# Approximate values from a learned model for materials that may not exist (not calculations)

HfZrNi2Sn2 (Pm), temperature: 300 | ML-r²SCAN | lattice contribution to the thermal conductivity at 300 K (directional average, single isotope per element, r2SCAN + BTE) 13.2 W/(m K)
Dy2TeS2 (Immm) | ML-r²SCAN | lattice contribution to the thermal conductivity at 300 K (directional average, single isotope per element, r2SCAN + BTE) 4.2 W/(m K)
Rb$_3$NaRe$_2$N$_6$ (P3m1, no. 156) | ML-r²SCAN | lattice contribution to the thermal conductivity at 300 K (directional average, single isotope per element, r2SCAN + BTE) 1.48 W/(m K)
TbBiO2Cl2 (P4/nmm), at 300 K | ML-r²SCAN | k$_L$ (no isotope scattering) 4.5 W/(m K)